Values estimated by a neural network (not first-principles results).

[ML-r²SCAN+rVV10] RbPrCdTe₃ in No. 63: hole effective mass = 0.55 m_e
[ML-r²SCAN+rVV10] Ca₈ZnCd₇Sb₈Te₄(001) surface in No. 15: surface energy γ = 0.60 J m-2
[ML-DFT-r2SCAN] Ca₃B₄O₉ in No. 2: optical dielectric constant calculated with r2SCAN = 2.77
[ML-r²SCAN+rVV10] WS₂ monolayer/Rh(111) interface: unrelaxed work of adhesion = 1.45 J m-2
[ML-r²SCAN with HSE06 band edges] Ge₅W₈O₂₂ in No. 176, Cl replacing O (ClO), Δμ at the growth limit of lowest defect ΔHf (remark: further charges may be stable): midgap formation energy = 1.01 eV
[ML-DFT-r2SCAN] Cs in I4/mmm, (104) surface: E_vac − EF = 1.95 eV
[ML-DFT-r2SCAN] Hf in No. 194, Ti at infinite dilution: solution energy relative to the elemental solute = 0.21 eV
[ML-DFT-HSE06] NaVO₃ in No. 8, Cr replacing vanadium (Cr(V)) (remark: further charges may be stable): acceptor ionization energy (0/-1) = 2.90 eV